A fitted model's guesses for possibly hypothetical materials

With ML-r2SCAN and r2SCAN+rVV10, we obtain for MoOS (P6<sub>3</sub>mc) an ionic dielectric constant of 0.43. With ML-r2SCAN, we obtain for LaSc(BO<sub>3</sub>)<sub>2</sub> (R-3) an ionic dielectric constant of 13. With ML-r2SCAN, we obtain for MgGa<sub>6</sub>O<sub>12</sub>H<sub>4</sub> (Cmce) an ionic dielectric constant of 6. Calculations on NbSb(PO4)2 (P21/m) with ML-r2SCAN+U and HSE06 yield an ionic dielectric constant of 9. Calculations on BaMg3HfN4 (Cm) with ML-r2SCAN yield an ionic dielectric constant of 11. Calculations on CeHfZrSe<sub>6</sub> (P1) with ML-r2SCAN and r2SCAN+rVV10 yield an ionic dielectric constant of 14. Calculations on Mn<sub>2</sub>ZrO<sub>4</sub> (P4<sub>1</sub>22) with ML-r2SCAN+U and HSE06 yield an ionic dielectric constant of 12. Calculations on Cs2Be3Te4 (Ibam) with ML-r2SCAN and r2SCAN+rVV10 yield an ionic dielectric constant of 3.0. With ML-r2SCAN and r2SCAN+rVV10, we obtain for CdBeTe<sub>2</sub> (P-4m2) an ionic dielectric constant of 2.5. With ML-r2SCAN+U and HSE06, we obtain for ZnSnTeO<sub>6</sub> (P-31c) an ionic dielectric constant of 9. With ML-PBEsol+U, we obtain for Ba<sub>2</sub>CaHfO<sub>6</sub> (P-1) an ionic dielectric constant of 22. Calculations on Al<sub>7</sub>Zn<sub>8</sub>InN<sub>8</sub>O<sub>8</sub> (Cmc2<sub>1</sub>) with ML-r2SCAN yield an ionic dielectric constant of 5. Calculations on CaVTeO<sub>6</sub> (Cc) with ML-r2SCAN and HSE06 yield an ionic dielectric constant of 10. Calculations on K2CaAs2O7 (P21/c) with ML-r2SCAN yield an ionic dielectric constant of 5. With ML-r2SCAN and r2SCAN+rVV10, we obtain for KAs (P2<sub>1</sub>/c) an ionic dielectric constant of 3.2. Calculations on BaCaTi<sub>2</sub>O<sub>6</sub> (Amm2) with ML-r2SCAN yield an ionic dielectric constant of 25. With ML-r2SCAN+U and HSE06, we obtain for SnWNbO<sub>6</sub> (P4<sub>2</sub>nm) an ionic dielectric constant of 20. With ML-r2SCAN, we obtain for Sc<sub>5</sub>GaC<sub>3</sub>N<sub>10</sub> (P4mm) an ionic dielectric constant of 12. With ML-r2SCAN, we obtain for Ba<sub>6</sub>Ge<sub>3</sub>SeO<sub>11</sub> (P2<sub>1</sub>/c) an ionic dielectric constant of 13. With ML-r2SCAN and r2SCAN+rVV10, we obtain for Ba<sub>2</sub>Ra<sub>3</sub>Fe<sub>6</sub>B<sub>4</sub>S<sub>20</sub> (I4/m) an ionic dielectric constant of 6. With ML-r2SCAN+U and HSE06, we obtain for Sr<sub>2</sub>InMoO<sub>6</sub> (P2<sub>1</sub>/c) an ionic dielectric constant of 18. With ML-PBEsol+U, we obtain for Lu<sub>2</sub>Mn<sub>2</sub>O<sub>7</sub> (P-42<sub>1</sub>m) an ionic dielectric constant of 18. With ML-r2SCAN+U and HSE06, we obtain for P2Co2O7 (C2/m) an ionic dielectric constant of 7. With ML-r2SCAN and r2SCAN+rVV10, we obtain for Sb<sub>3</sub>AsTe<sub>6</sub> (P2<sub>1</sub>/m) an ionic dielectric constant of 31.